# Approximate values from a learned model for possibly hypothetical materials (not simulated directly)

formula; space group; method; absorption of a small sphere in water (700 to 1350 nm) [μm²/μm³]
triclinic Ta₂NbCu₄MoW; P-1; ML-DFT (r2SCAN); 4.1
orthorhombic La₃RhGa₃Ge₂; Imm2; ML-DFT (r2SCAN); 3.7
Sr2CeAl2Si2; P1; ML-DFT (r2SCAN); 5.3
rhombohedral Zr₅In₂C₃; R-3m; ML-DFT (r2SCAN); 5.7
monoclinic La₁₂Si₆Sn₁₀Ge₅; C2/c; ML-DFT (r2SCAN); 5.2
orthorhombic Y₆Mg₅Ga; Cmmm; ML-DFT (r2SCAN); 5.6
tetragonal W₅Si₉P; I4mm; ML-DFT (r2SCAN); 3.1
tetragonal Nb₄NiSn; P4/mcc; ML-DFT (r2SCAN); 3.6
tetragonal La₂Tc₂N₅; P4/mmm; ML-DFT (r2SCAN); 6.7
monoclinic Ho₂CdAs; P2₁/m; ML-DFT (r2SCAN); 9
orthorhombic Ru₅Pt₃; Cmmm; ML-DFT (r2SCAN); 1.5
Au2Mg2Pd; C2/c; ML-DFT (r2SCAN); 3.1
tetragonal Au₅NSn; P4/mmm; ML-DFT (r2SCAN); 5.3
RhAu2Ga2; P4/mbm; ML-DFT (r2SCAN); 5.6
monoclinic Pb₂CoReO₆; C2/m; ML-DFT (r2SCAN); 2.2
ZrAg6Bi2P4Pd8; P4/mmm; ML-DFT (r2SCAN); 5.9